However they are worded, all statements below give machine-learned estimates of the named method's results, not calculations or measurements. Some random noise has been added.

In this work, the interfacial work of separation for Pb (001)/anti-rutile-structured Ti2N (111) with 12.5 S atoms per square nanometre between film and substrate (remark: this method has passed no lab check, and failed one on pairs that react) at the surrogate r²SCAN+rVV10 level is 0.47 J/m2.
The association energy (energy cost of separating the pair) for neutral pair from neutral constituents obtained with surrogate hybrid DFT (HSE06) for Y on B's site next to interstitial Li in BN (F-43m) is 0.42 eV.
Result for the Sc (0001)/TaN-terminated TaN (0001) (ε-TaN type) interface with an amount of B equivalent to 0.86 ML (remark: not checked against measurements), surrogate DFT (r2SCAN) level, work of adhesion (energy per area to part the interface into relaxed surfaces, leaving the impurity where the energy is lower): about 2.6 J/m2.
In the case of Se on O's site next to Si on O's site in HfO2 (Pca21), the complex binding energy (neutral pair from neutral constituents, positive means attraction) from surrogate hybrid DFT (HSE06) is -0.2 eV.
Entry for the Sn (100)/C-terminated tungsten carbide-structured WC (0001) stack with H at 9.1 atoms per nm² between the layers (remark: this method has passed no lab check, and failed one on pairs that react): surrogate r²SCAN+rVV10 relaxed work of adhesion = about 1.01 J/m2.
For TiO2 (110) (rutile type) covered first with Cl at a dose of 9.1e14 cm^-2 and then with Ni (001) (remark: not checked against measurements), the film-substrate work of separation (including relaxation, with the impurity remaining on the surface where it is more stable) expected from surrogate DFT (r2SCAN) is 0.3 J/m2.
Next is a film of RuAl (110) on W-terminated tungsten carbide-structured WC (0001) with B at a coverage of 0.79 ML at the interface (remark: not checked against measurements), where surrogate DFT (r2SCAN) puts the interfacial work of separation at 4.21 J/m2.
The surrogate DFT (r2SCAN) prediction for the interfacial segregation energy of one S atom in an interstitial position at the interface of YGe on Ge (001) (remark: an idealized interface) is -2.93 eV.
Estimated pairing energy (neutral pair from neutral constituents, > 0 is attractive) for the Sb_{Ge}-Ga_{Si} associate in zinc blende SiGe (alloy with ordered site occupancy) (surrogate hybrid DFT (HSE06)): 1.7 eV.
Our surrogate hybrid DFT (HSE06) estimate of the interstitial-to-cluster binding energy for interstitial Na attached to a single As3V defect in α-Ge (remark: all defects neutral) is 1.6 eV.
Surrogate hybrid DFT (HSE06) binding energy of the complex for neutral defects (energy released on pairing) for interstitial Nb next to interstitial Ti in wurtzite BeO (P63mc): 1.1 eV.
Method: surrogate DFT (r2SCAN); property: segregation energy; structure: the a-Zr0.9Al0.1O1.95/Si (001) interface with Na at an interstitial site (remark: an idealized interface; a learned potential made the glass); value: -3.0 eV.
The surrogate DFT (r2SCAN) film-substrate work of separation (including relaxation, with the impurity remaining on the surface where it is more stable) for In (101) deposited over 10.8 atoms of Cr per square nanometre on cubic perovskite-structured SrMoO3 (110) (remark: not checked against measurements) is about 2.06 J/m2.
